Output of a DFT surrogate for real and hypothetical materials (not first-principles results)

[ML-r²SCAN] crystalline RhMo on amorphous Al2O3 with 7 O/nm² between them (remark: a learned potential made the glass): W_sep (unrelaxed) = 1.82 J/m²
[ML-r²SCAN] Re₃Ti gate electrode on a-Al₂O₃, with 2 O/nm² at the interface (remark: a learned potential made the glass): W_sep (unrelaxed) = 2.68 J/m²
[ML-r²SCAN] crystalline HfV gate electrode on a-Al₂O₃, with 4.5 O/nm² at the interface (remark: a learned potential made the glass): W_sep (unrelaxed) = 2.87 J/m²
[ML-r²SCAN] crystalline V₃Re gate electrode on a-Al₂O₃ (remark: a learned potential made the glass): W_sep (unrelaxed) = 3.17 J/m²
[ML-r²SCAN] crystalline Sb₃RhC₄ gate electrode on a-HfO₂ (remark: a learned potential made the glass): W_sep (unrelaxed) = 0.87 J/m²
[ML-r²SCAN] crystalline HfTaC2 on amorphous HfO2 (remark: a learned potential made the glass): W_sep (unrelaxed) = 2.04 J/m²
[ML-r²SCAN] largely disordered NiW gate electrode on a-HfSiO₄, with 2 O/nm² at the interface (remark: a learned potential made the glass): W_sep (unrelaxed) = 1.79 J/m²
[ML-r²SCAN] Bi₃Ca gate electrode on a-HfO₂ (remark: a learned potential made the glass): W_sep (unrelaxed) = 1.52 J/m²
[ML-r²SCAN] PtY gate electrode on a-Al₂O₃ (remark: a learned potential made the glass): W_sep (unrelaxed) = 2.43 J/m²
[ML-r²SCAN] crystalline TaLuC₂ gate electrode on a-ZrO₂ (remark: a learned potential made the glass): W_sep (unrelaxed) = 2.28 J/m²
[ML-r²SCAN] crystalline VY on amorphous Al2O3 with 7 O/nm² between them (remark: a learned potential made the glass): W_sep (unrelaxed) = 2.70 J/m²
[ML-r²SCAN] Pt₃Nb gate electrode on a-ZrO₂, with 7 O/nm² at the interface (remark: a learned potential made the glass): W_sep (unrelaxed) = 3.51 J/m²
[ML-r²SCAN] Ag₃Sb gate electrode on a-HfSiO₄ (remark: a learned potential made the glass): W_sep (unrelaxed) = 0.23 J/m²
[ML-r²SCAN] crystalline MoTiC₂ gate electrode on a-ZrO₂ (remark: a learned potential made the glass): W_sep (unrelaxed) = 1.48 J/m²
[ML-r²SCAN] HfS gate electrode on a-HfO₂ (remark: a learned potential made the glass): W_sep (unrelaxed) = 2.43 J/m²
[ML-r²SCAN] In₃Ti gate electrode on a-ZrO₂ (remark: a learned potential made the glass): W_sep (unrelaxed) = 1.11 J/m²